Calculated results with some random noise added

The Zr_Al-V_N pair in w-AlN was studied in approximate HSE06, where its binding energy for all-neutral constituents equals 2.35 eV.